Learned estimates of DFT results for known or invented materials (not first-principles results)

We ran ML-r2SCAN+rVV10 with HSE06 band edges on a film of Cu(111) on Al2SiO5(101) and found that its barrier height ΦBn is 2.87 eV. When the neutral V(S) defect in Mg4GaS2 in Cmcm, no. 63 (S-rich conditions) is calculated with ML-r²SCAN, the defect formation enthalpy ΔHf is 4.18 eV. When the crystalline Pt3AlN4/a-HfO2 interface is calculated with ML-r²SCAN (remark: a learned potential made the glass), the work of separation W_sep without relaxation is 2.20 J m-2. We ran ML-r2SCAN+U on Na3CaFe2(PO4)3 in Cmcm, no. 63 and found that its shear modulus is 44.8 GPa.